Estimated by a model fitted to DFT

When cubic BaNbO3(111) on a cubic LuPd(111) substrate is calculated with surrogate r2SCAN+rVV10, the work of separation is 2.91 J/m².